# Surrogate-model predictions for real and hypothetical materials

When SrSnO3/Y0.5Bi0.5Sc0.25In0.75O3 on KNbO3(001) is calculated with an ML model of a dielectric-dependent hybrid + SOC (remark: this method failed a lab check), the valence band offset ΔE_v (positive if lower in Y0.5Bi0.5Sc0.25In0.75O3) is -1.7 eV.

When Mn4NiMo4IrRh2 (Imma) is calculated with ML-r2SCAN, the shear elastic modulus is 100 GPa.

We ran ML-r²SCAN+U on KLiCoO3 (Cmcm) (remark: without LO-TO splitting) and found that its maximum zone-center phonon frequency (no LO-TO splitting) is 759 cm-1.

When the Na4Sc3VO8(10-11) surface (R-3m) (from the bulk band edges) is calculated with ML-r²SCAN+U, the valence band maximum below the vacuum level is 2.9 eV.

When TbCuS2 (P21/c) is calculated with ML-r2SCAN, the static ε_r is 17.

We ran ML-r²SCANh on Pb2Zr3Se8 (Pmc21) and found that its static ε_r is 45.

When I41md NbAs(001) on Ia-3 In2O3(110) is calculated with ML-r²SCAN+rVV10 with HSE06 band edges (remark: this method failed a lab check), the n-type Schottky barrier is -0.5 eV.

We ran an ML model of the study of a defect (r²SCAN+rVV10, against HSE06's band edges) on a Li_i center in Zn2SnSiP4 (R-3c) (remark: further charges may be stable) and found that its formation energy of the defect with the Fermi level at mid-gap, under growth conditions that favour it is 0.6 eV.